Estimates, from a fitted model

# ML-estimated formation enthalpy [eV per atom]; ML-estimated elastic modulus E [gigapascals]; ML-estimated fusion temperature [K]; ML-estimated coefficient of thermal conductivity [W/(cm K)]
AsAu3, 0.07 60 859 0.193
P4/mbm K2.91Cs0.09TiF7, -3.35 37.9 872 0.0118
Ba2Cu3Ni3Sn4S12, -0.78 67 1089 0.0078
Ca3In5, -0.49 61 1134 0.213
Cs2O13Ti6, -3.16 157 1731 0.0205
TiNi2Ge, -0.57 130 1661 0.093
Sn3Ni2, -0.25 128 1119 0.371
Cs2NaDyI6, -1.71 16.9 958 0.00423
CuI2, -0.23 22.9 649 0.0148
DyFO, -4.22 188 2429 0.051
K5Al2F11, -3.49 45.0 1189 0.0189